Formula	Functional	Remark	Work of separation per unit area [J m-2]
Cmcm HfSi2(010) on Pnma LaScO3(111)	ML-r2SCAN+rVV10	this method failed a lab check	1.92